These calculated values have been blurred a little, so none is exact

monoclinic HfO2 [P21/c], C on O's site next to Sr on Hf's site / approximate HSE06 (remark: the host may rearrange around C_O–Sr_Hf(+1)) / (+/2+) defect level above the top of the valence band 3.53 eV
B4 ZnO, nitrogen substitutional on oxygen / approximate HSE06 (remark: the host may rearrange around N_O(+3)) / (0/3+) defect level above the top of the valence band 0.02 eV
4H-SiC, complex formed by a sulfur substitutional on carbon and a titanium substitutional on silicon / approximate HSE06 / (+/2+) defect level above the top of the valence band 1.97 eV